Within ML-r²SCAN+rVV10 with HSE06 band edges, Fd-3m La2Zr2O7(110) on Pnma Bi2S3(100) is found to have a valence offset (film less substrate) of -1.3 eV.